Approximate values from a learned model for known or invented materials:

compound & symmetry & case & method & remark & result \\
\hline
ZnCd3Se4 & P-43m & interstitial H & an ML model of the study of a defect (r2SCAN+rVV10, against HSE06's band edges) & further charges may be stable & defect's formation energy in mid-gap, under the growth that favours it 1.48 eV \\
a-Al2O3/Pd3Ba interface, with 7 interfacial O atoms per nm² & - & - & ML-r²SCAN & a learned potential made the glass & unrelaxed work of separation 2.24 J/m² \\